Surrogate-model predictions

## tetragonal BaTiO₃(100)/cubic GaSb(100)
ML-estimated r²SCAN+rVV10 results
ideal work of separation: 0.9 J/m^2

## tetragonal CoSn₂(100)/cubic LuMg(111)
ML-estimated r²SCAN+rVV10 results
ideal work of separation: 2.7 J/m^2